Estimates, from a fitted model

# ML-estimated formation enthalpy [eV/atom]
Ir2PbS4, -0.46
Ag3S2, -0.11
VCr2, -0.01
Cs2NaGd0.95La0.05Cl6, -2.48
Sc3GaN, -1.24
ZnWSe4, -0.45
Rb3CaV5O15, -2.53
Y2Sn, -0.73
Gd6WS12, -1.97
Cs2KF3, -2.90
Ce5Ir3, -0.72
Yb3Ru5O12, -2.04
Tm3Zr3N7, -1.98
La7Ru3, -0.27
Lu4Zr4P2O19, -3.60
KClO2F2, -1.07
CuP2O4, -1.84
Hg0.87Zn0.13Se, -0.29
EuIn, -0.58
Sr12P6OsO5, -1.93
In2MgNi, -0.25
YSi1.37Ge0.3, -0.72
Y2P8O23, -2.75
Ce4Mg3, -0.12
NaReCl5, -1.16
K5Ge3, -0.23
CaBi2B4, -0.13
LiPt3 (Pm-3m), -0.36
Zr6Na7Cl31, -2.10
HfBr4, -1.58
Zn8Te9, -0.60
Ca3Sc4O9, -3.68